# Predictions of a model fitted to DFT for real and hypothetical materials

According to ML-HSE06 hybrid DFT, the (001) surface of Mn2P2O7 in P21/c (from the bulk band edges) has a valence band maximum below the vacuum level of 7.84 eV.

According to ML-HSE06 hybrid DFT, the (11$\bar{2}$) facet of Cu$_2$O$_2$Pd in P2/m (from the bulk band edges) has a valence band maximum below the vacuum level of 5.91 eV.

At the ML-HSE06 hybrid DFT level, the (40$\bar{1}$) facet of NiO$_4$Sb$_2$ in C2/m (from the bulk band edges) shows a valence band maximum below the vacuum level of 6.02 eV.

According to ML-HSE06 hybrid DFT, the (011) surface of AgFe3O5 in Pna21 (from the bulk band edges) has a valence band maximum below the vacuum level of 6.58 eV.

According to ML-HSE06 hybrid DFT, the (10$\bar{1}$) facet of Bi$_8$CoO$_{32}$V$_7$ in P1 (from the bulk band edges) has a valence band maximum below the vacuum level of 7.35 eV.

According to ML-HSE06 hybrid DFT, the (001) surface of Na5Li(C2O4)3 in P1 (from the bulk band edges) has a valence band maximum below the vacuum level of 6.53 eV.

According to ML-HSE06 hybrid DFT, the (12-32) surface of K2Ta2PtI4O18 in R-3 (from the bulk band edges) has a valence band maximum below the vacuum level of 7.55 eV.

According to ML-r2SCAN meta-GGA, the (100) facet of HgMn$_3$O$_{14}$V$_4$ in P$\bar{1}$ (from the bulk band edges) has a valence band maximum below the vacuum level of 5.89 eV.

At the ML-r2SCAN+U level, the (11$\bar{2}$0) facet of cobalt orthotitanate in R$\bar{3}$m (from the bulk band edges) shows a valence band maximum below the vacuum level of 5.52 eV.

At the ML-HSE06 hybrid DFT level, the (110) facet of Fe$_3$O$_8$Ra$_2$ in C2/m (from the bulk band edges) shows a valence band maximum below the vacuum level of 4.90 eV.

At the ML-r2SCAN+rVV10 level, the (001) surface of K3NbS4 in Pnma (from the bulk band edges) shows a valence band maximum below the vacuum level of 4.78 eV.

According to ML-r2SCAN meta-GGA, the (211) facet of F$_3$FrNa in P4$_2$/mnm (from the bulk band edges) has a valence band maximum below the vacuum level of 7.04 eV.

At the ML-HSE06 hybrid DFT level, the (01$\bar{1}$) facet of As$_2$BaO$_8$Si in P1 (from the bulk band edges) shows a valence band maximum below the vacuum level of 9.17 eV.

According to ML-HSE06 hybrid DFT, the (110) facet of lithium chloride in F$\bar{4}$3m (from the bulk band edges) has a valence band maximum below the vacuum level of 8.61 eV.

According to ML-r2SCAN+rVV10, the (100) facet of AlBa$_2$S$_5$Sb in Pnma (from the bulk band edges) has a valence band maximum below the vacuum level of 5.94 eV.

According to ML-r2SCAN meta-GGA, the (01$\bar{1}$8) facet of ordered V$_4$In$_2$SnSe$_{6.5}$S$_{4.5}$ in R$\bar{3}$m (from the bulk band edges) has a valence band maximum below the vacuum level of 5.37 eV.